Machine-learning estimates, not calculations

Within surrogate r2SCAN+rVV10, a rhombohedral RbDyO2(10-14)/rhombohedral NaErS2(0001) stack is found to have a work of separation of 0.7 J/m².
a C15 ZrW2(100)/orthorhombic InPO4(011) stack was studied in surrogate r2SCAN+rVV10 (remark: this method failed a lab check: work of separation), where its work of separation equals 2.9 J/m².
a tetragonal TiAl3(112)/orthorhombic Si2N2O(100) stack was studied in surrogate r2SCAN+rVV10 (remark: this method failed a lab check: work of separation), where its work of separation equals 2.9 J/m².
a rock-salt InTe(110)/cubic ScPt3(110) stack was studied in surrogate r2SCAN+rVV10, where its work of separation equals 2.5 J/m².
Within surrogate r2SCAN+rVV10, a film of La(111) on HfO2(−111) (baddeleyite type) (remark: this method failed a lab check: a work of adhesion's change between two substrates) is found to have a work of separation of 1.6 J/m².
a cubic SrTl(100)/orthorhombic Bi2GeO5(110) stack was studied in surrogate r2SCAN+rVV10 (remark: this method failed a lab check: work of separation), where its work of separation equals 2.1 J/m².
a tetragonal Nb4O5(201)/hexagonal ZnO(0001)A stack was studied in surrogate r2SCAN+rVV10 (remark: this method failed a lab check: work of separation), where its work of separation equals 2.7 J/m².
an orthorhombic CaAg(010)/orthorhombic VB(001) stack was studied in surrogate r2SCAN+rVV10, where its work of separation equals 2.2 J/m².
a tetragonal Ta2Se(001)/cubic LuS(100) stack was studied in surrogate r2SCAN+rVV10, where its work of separation equals 0.8 J/m².
Zn(0001) on Sr2TiO4(001) (K2NiF4 structure) was studied in surrogate r2SCAN+rVV10 (remark: this method failed a lab check: a work of adhesion's change between two substrates), where its work of separation equals 0.8 J/m².
a cubic Mo3Ge(100)/tetragonal K2UO4(001) stack was studied in surrogate r2SCAN+rVV10 (remark: this method failed a lab check: work of separation), where its work of separation equals 1.2 J/m².
Within surrogate r2SCAN+rVV10, a film of K(110) on TiO2-terminated cubic perovskite-type SrTiO3(001) (remark: this method failed a lab check: a work of adhesion's change between two substrates) is found to have a work of separation of 1.2 J/m².
Within surrogate r2SCAN+rVV10, a film of Ni(001) on N-terminated ε-Fe2N-type Ta2N(−12−11) (remark: this method has passed no lab check, and failed one on pairs that react) is found to have a work of separation of 4.2 J/m².
Within surrogate r2SCAN+rVV10, Al(001) on N-ended Ti3AlN(111) (antiperovskite structure) (remark: this method has passed no lab check, and failed one on pairs that react) is found to have a work of separation of 2.4 J/m².
an orthorhombic AlGaN2(010) [wurtzite (10-10)]/cubic LiCl(100) stack was studied in surrogate r2SCAN+rVV10, where its work of separation equals 0.8 J/m².
Pm-3m SrTl(110) on P2/c ZnWO4(110) was studied in surrogate r2SCAN+rVV10 (remark: this method failed a lab check: work of separation), where its work of separation equals 1.8 J/m².
Within surrogate r2SCAN+rVV10, an orthorhombic BaB2Se6(001)/cubic Li3Sb(110) stack is found to have a work of separation of 0.5 J/m².
Within surrogate r2SCAN+rVV10, a cubic CoGa(111)/C15 ZrW2(111) stack is found to have a work of separation of 5.2 J/m².
P-62m TaN(10-11) on P21/c Mg3P2O8(011) was studied in surrogate r2SCAN+rVV10 (remark: this method failed a lab check: work of separation), where its work of separation equals 1.3 J/m².
a CsCl-type NdCd(100)/CsCl-type TbZn(110) stack was studied in surrogate r2SCAN+rVV10, where its work of separation equals 2.2 J/m².
a bcc V(110)/monoclinic Nb2Se(001) stack was studied in surrogate r2SCAN+rVV10, where its work of separation equals 2.9 J/m².
Within surrogate r2SCAN+rVV10, a cubic AuZn(100)/fcc Ag(110) stack is found to have a work of separation of 2.3 J/m².
Within surrogate r2SCAN+rVV10, R-3m Bi(01-12) on I4/mmm MoSi2(101) is found to have a work of separation of 1.5 J/m².
Pnma BaCl2(100) on F-43m AgI(110) was studied in surrogate r2SCAN+rVV10, where its work of separation equals 0.4 J/m².